We used a machine-learned model to estimate what the named method would give for every value below; these are not calculations or measurements. Some random noise has been added.

The interfacial work of separation obtained with surrogate r2SCAN+rVV10 for the Pd(001)-on-rutile-type SnO2(110) interface carrying 7.0 atoms/nm² of P (remark: this method failed a lab check: a work of adhesion's change between two substrates) is 1.5 J/m2.
Modelling Pd(001) in contact with baddeleyite-type ZrO2(-111) across an interface containing 3.4 P atoms per square nanometre (remark: this method failed a lab check: a work of adhesion's change between two substrates) with surrogate r2SCAN+rVV10, one finds that the relaxed separation work (lower of the values for leaving the impurity on the film or on the substrate) is about 1.1 J/m2.
Entry for Be(0001) on rock salt-type KBr(110) with an amount of Zr equivalent to 0.20 ML between them (remark: not checked against measurements): surrogate r2SCAN interfacial work of separation (both surfaces relaxed, impurity retained by the one that binds it more strongly) = 0.5 J/m2.
Our surrogate r2SCAN+rVV10 estimate of the relaxed film-substrate work of separation for baddeleyite-type ZrO2(001) covered first with B at 0.33 monolayer coverage and then with Bi(0001) (remark: this method failed a lab check: a work of adhesion's change between two substrates) is 0.3 J/m².
